Surrogate-model predictions for real and hypothetical materials:

Compound	Space group	Theory	Density-of-states mass md* for holes [m0]
C18H14ClBr3O3	P-3, no. 147	ML-r2SCAN+rVV10	9
BFeMgNb2O10W	Pmc21, no. 26	ML-r2SCAN+U	13
rubidium potassium copper phosphide Rb3KCu2P2	Pm, no. 6	ML-r2SCAN+rVV10	3.2
zinc iron cobalt oxide ZnFeCoO4	Imma, no. 74	ML-r2SCAN+U	3.0
Rb2GeAs2	Ibam	ML-r2SCAN+rVV10	1.7
lithium actinium cadmium hydride LiAcCd2H8	P-3, no. 147	ML-DFT (r2SCAN)	2.0
RhS3Si	C2/m, no. 12	ML-r2SCAN+rVV10	3.8
platinum nickel tantalum oxide PtNi2TaO6	R3, no. 146	ML-r2SCAN+U	8
barium molybdenum oxide BaMoO4	C2/m, no. 12	ML-DFT (r2SCAN)	12
radium magnesium tin fluoride Ra2Mg3Sn4F18	P21/c, no. 14	ML-r2SCAN+U	6
zinc nickel fluoride ZnNiF4	Cmmm, no. 65	ML-r2SCAN+U	5
LaYS2F2	P63mc	ML-r2SCAN+rVV10	2.0